Estimates, from a fitted model

Columns: ML-estimated bulk modulus [GPa]; ML-estimated total thermal conductivity [W/(m K)]; ML-estimated hardness [gigapascals]; ML-estimated θ_D [kelvin]; ML-estimated melting temperature T_m [K]
As0.42Mo0.58B2 [P6/mmm, #191]: 218, 35.2, 17.3, 676, 2143
CoMn: 168, 56, 4.19, 466, 1772
Al7Se10: 42.3, 1.97, 3.81, 267, 1443
Ti3Si2Ge: 142, 10.9, 12.4, 589, 2008
La0.04Zr0.96Si0.94: 140, 19.0, 13.0, 509, 2488
CdZn1.96In0.04: 59, 66, 1.16, 265, 650
CeCr4Sb12: 75, 1.67, 3.38, 251, 1212
Ni3PbC: 160, 13.5, 4.74, 260, 1217
Ta0.97Nb0.03P [I41md]: 226, 17.4, 9.4, 470, 2546
HfVW2: 209, 33.5, 7.5, 280, 2517
Sr2MgTi2O7: 153, 2.43, 10.0, 556, 1951
BAg: 122, 48.2, 4.77, 348, 1365
Bi4S5F2: 43.2, 0.93, 1.16, 188, 939
Zn8S5: 64, 1.86, 2.28, 307, 1269
NbFEu [Im-3m, #229]: 78, 4.46, 3.95, 255, 1657
Sb4S3: 35.1, 0.96, 1.01, 204, 839